Approximate values from a learned model for real and hypothetical materials.

[an ML model of the study of a defect (r2SCAN, against HSE06's band edges)] ordered Ge0.75Si0.25 (P-4m2, #115), Mg in an interstitial position (remark: further charges may be stable): formation energy of the defect with the Fermi level at mid-gap, under growth conditions that favour it = 2.5 eV
[ML-r2SCAN+rVV10] Hg3S2ICl (C2/m): hole effective mass mh* = 1.3 m_e
[ML-r2SCAN+rVV10] YCoAl2 (Cmcm): estimated Eg = 0.0 eV
[ML-r2SCAN] Ba1 Mg4 Zn4 (Immm, #71): formation energy = -0.1 eV atom⁻¹
[ML-r2SCAN] O5 Pb2 W1 (C2/m, #12), (100) surface plane, from the bulk band edges: ionization potential (IP) = 6.7 eV
[ML-r2SCAN] In2 P4 Sr3 (Pnnm, #58), temperature: 300: Tr(κL)/3 of the isotopically pure material at 300 K (BTE, r2SCAN functional) = 2.9 W/m·K
[ML-r2SCAN+rVV10] BiScO3(010) deposited on Tm(0001) (remark: this method failed a lab check): ideal work of separation (W_sep) = 4.4 J/m2
[ML-r2SCAN] Ge1 In2 N4 Sr1 (I-42m, #121): conduction-band effective mass = 0.16 m_e
[ML-r2SCAN] As2 Ni1 O9 Pb3 (P-3c1, #165): bulk modulus = 113 GPa
[ML-r2SCAN] As4 Dy1 Pd14 Y2 (Cm, #8): shear modulus = 38 GPa
[ML-r2SCAN with HSE06's shift] amorphous In36Ge25Se39 (remark: a learned potential made the glass; this method failed a lab check): estimated optical band gap (Tauc) = 0.4 eV
[ML-r2SCAN+rVV10 with HSE06 band edges] Bi2Ru2O7(111) on top of TaBO4(110) (remark: this method failed a lab check): Schottky barrier to the conduction band = 1.8 eV
[ML-DD-RSH-CAM] ordered Cd0.75Mg0.25O (Pmn21, #31), Cd interstitial (remark: further charges may be stable): (+/0) charge transition level above the VBM = 2.8 eV
[ML-r2SCAN, quasi-harmonic to first order] Ga2 Sn1 Tc1 (P-421m, #113): r2SCAN-calculated average linear thermal expansivity at T = 300 K = 9 ×10⁻⁶ K⁻¹
[ML-r2SCAN with HSE06's shift] glassy Nb0.91Zr0.09O2.45 (remark: a learned potential made the glass; this method failed a lab check): estimated optical band gap (Tauc) = 4.2 eV
[ML-r2SCAN] ordered Ba0.5Sr0.5Si2O5 (P42/ncm, #138): estimated Eg = 5.2 eV
[ML-r2SCAN+rVV10] Au2 Pd1 (I4/mmm, #139): formation energy = -0.1 eV atom⁻¹
[ML-r2SCAN] Ca8Pd2Au3 (Cmmm): plasma energy ħω_p = 2.9 eV
[ML-r2SCAN] Al1 Co1 Ge1 Zn1 (F-43m, #216): formation energy = 0.0 eV atom⁻¹
[an ML model of a learned potential] glassy Te0.38Sb0.21As0.17Se0.14Ga0.1: density = 5.5 g/cc
[ML-r2SCAN] Pt1 V3 (Pm-3n, #223), Pt and V on each other's sites, charge: 0: energy required to interchange two atoms on nearby lattice sites = 0.9 eV
[ML-r2SCAN+D3] glassy Ge0.51Se0.4Al0.09 (remark: a learned potential made the glass): formation energy = -0.2 eV atom⁻¹
[ML-r2SCAN] Fe24 N11 (C2/c, #15), (110) surface plane: specific surface energy = 1.7 J/m2
[ML-r2SCAN+rVV10] Sb (R-3m, #166), dilute Zr solute: solution energy relative to the elemental solute = 0.3 eV
[ML-r2SCAN+D4] As5 Ir2 Sr5 (P4/m, #83): formation energy = -1.0 eV atom⁻¹
[ML-r2SCAN] ScRhIrSn (F-43m): bulk modulus = 183 GPa
[ML-HSE06 + spin-orbit coupling] Ge/Si0.78125Ge0.21875 on GaAs(110) (remark: this method failed a lab check): conduction band step from the first layer to the second layer = -0.3 eV
[ML-HSE06] Cl1 Cu1 F2 O2 Y1 (R-3m, #166), Mg-for-Y substitution (remark: further charges may be stable): (0/−) charge transition level above the VBM = 0.3 eV
[ML-r2SCAN] SrCu3Si2 (C2/m), (001) surface: WF = 2.0 eV
[ML-r2SCAN+rVV10] Mo2 Pt2 Te5 (P21/m, #11): estimated Eg = 0.0 eV
[ML-r2SCAN+rVV10] As1 Nd3 Te3 (R3c, #161): hole effective mass mh* = 0.4 m_e
[ML-r2SCAN] Ag1 N1 O5 Zr1 (C2/c, #15): conduction-band effective mass = 2.1 m_e